At the ML-r2SCAN+rVV10 level, orthorhombic SrRuO3 (010)/tetragonal Mo2N (001) (remark: this method failed a lab check) shows a work of separation of 4.4 J/m². According to ML-r2SCAN+rVV10 with HSE06 band edges, a cubic InSb (111)A/tetragonal TaBO4 (110) stack has a valence offset (film less substrate) of 4.6 eV. According to ML-r2SCAN+rVV10, a (10-1)-oriented CuGa3Al8Sb12 surface (#1) has a surface energy of 0.7 J/m². According to an ML model of a learned potential, amorphous silicon strontium magnesium lanthanum oxide (Sr/(Si+Sr+Mg+La) = 0.29, Mg/(Si+Sr+Mg+La) = 0.07, La/(Si+Sr+Mg+La) = 0.05) has a density of 3.3 g/cm³.